Estimates, from a fitted model

For each compound: ML-estimated energy gap [electron volts]; ML-estimated incompressibility [GPa]
KPr₂Te₅Ag₃: 1.20, 36
Ga₆.₂Al₀.₈Te₁₀: 1.20, 32
KZn₂Ga₃O₇: 3.56, 90
P21 Ca2P5.7As0.3O17: 7.19, 53
CsLiMgS₂: 4.33, 29
Ba₂ZnO₂Br₂: 3.81, 43
orthorhombic SrPrTlSe₃ (No. 62): 1.97, 37
tetragonal NdTaS₄ (No. 141): 1.59, 77
CsEuZrS₄: 1.55, 36
Eu₀.₉Ba₀.₁Zn₂Sb₂: 0.44, 44
K₀.₆₃Rb₀.₃₇InSnS₄: 2.51, 19
GaSb₀.₁₂As₀.₈₈: 1.09, 71
RbCeZnSe₃: 2.33, 26
hexagonal Al(IO₃)₃ (No. 173): 4.22, 38
ZrTl₂Ag₂Sc₂S₇: 1.60, 55
KCeS₄: 2.06, 35
K4(HfSe5)3: 1.90, 25
Zn₀.₃₈SiNi₀.₆₂N₂: 3.06, 200
La₄NbBi₂PO₁₄: 3.22, 100
Zr₈H₇Pb₂S₈N₉: 2.06, 64
Cu₂O₀.₆₆N₀.₃₄: 1.97, 110
Pb₀.₈₂Sn₀.₁₈S: 0.79, 46
GaS₀.₉₅Se₀.₀₅: 2.57, 34
Mn(IO₃)₄: 2.14, 40
La₂Ge₂S₇: 2.71, 46
MgPdSeO₆: 2.19, 120
Hg₁.₈₄Cd₀.₁₆GeSe₄: 1.24, 39
P42/mbc Zn2GeNb4Te10: 0.17, 47
InP₀.₇Sb₀.₃: 0.82, 62
BaAl2S4: 5.01, 38
Nb₂S₆Zn: 1.16, 45
triclinic BaAl₁.₈₅In₀.₁₅SiS₆ (No. 1): 3.83, 40